Output of a DFT surrogate

[ML-r2SCAN] ordered Zr2.25Ti2.75Ge3 (P-62m): cohesive energy (E_coh) = 5.5 eV atom⁻¹
[ML-r2SCAN] Mn2GaSr (P21/m): cohesive energy (E_coh) = 3.0 eV atom⁻¹